ML-r²SCAN+rVV10 and HSE06 predicts that La3CrSe6 (Pnnm) has an electronic permittivity of 8.9.
ML-DFT-r2SCAN gives Y2HfRhGa3Ge2 (Amm2) an estimated band gap of 0.00 eV.
ML-r²SCAN with hybrid band edges predicts that an amorphous P0.5Ga0.5O1.71N0.19 gate dielectric on GaN (remark: a learned potential made the glass; this method failed a lab check) has an electron barrier of 2.60 eV.
ML-DFT-HSE06 predicts that ZnLaGaO4 (Cmcm) has an estimated band gap of 3.61 eV.